Estimated by a model fitted to DFT

With ML-predicted HSE06, we obtain for O on C's site next to Sb on Si's site in 4H-SiC (P63mc) an energy gain upon O_C(+1) + Sb_Si(+1) → O_C–Sb_Si(+2) of 0.32 eV.
Calculations on Fe on Al's site next to Si on Al's site in α-Al2O3 with ML-predicted HSE06 yield a binding energy for all-neutral constituents of 4.03 eV.
Calculations on the Li_Hf-V_O pair in HfO2 (Pca21) with estimated HSE06 yield a fixed-charge binding energy for Li_Hf(-3) + v_O(+2) → Li_Hf–v_O(-1) of 2.41 eV.
Calculations on C on Ga's site next to interstitial Ga in β-Ga2O3 with ML-predicted HSE06 yield a binding energy (positive if they attract) (C_Ga(+1) + Ga_i(+1) + 2 e⁻ → C_Ga–Ga_i(0)) of 3.3 eV.
With estimated HSE06, we obtain for Li in place of one B atom paired with Si at a B site in bulk hexagonal BN a complex binding energy, Li_B(-2) + Si_B(-1) → Li_B–Si_B(-3) of -0.14 eV.
Calculations on a nearest-neighbor pair of a Co interstitial and C in place of one O atom in bixbyite In2O3 with ML-estimated HSE06 yield a binding energy of the +6 complex of -2.39 eV.
With estimated HSE06, we obtain for the Ba_Ga-Li_Ga complex in wurtzite GaN a E_B (neutral) of 2.06 eV.
With ML-estimated HSE06, we obtain for one Sb atom in place of a host In atom with Sb at a site normally held by In as its nearest neighbour in zinc-blende InP (F-43m) a binding energy (attraction positive) for Sb_In(+1) + Sb_In(+2) → Sb_In–Sb_In(+3) of -0.5 eV.
Calculations on interstitial Cr next to interstitial Li in α-quartz SiO2 with surrogate HSE06 yield a pair binding energy at total charge +1 of 0.46 eV.
Calculations on a nearest-neighbor pair of interstitial Ni and a Na atom at an interstitial site in c-Si with ML-predicted HSE06 yield a neutral-state association energy of 0.06 eV.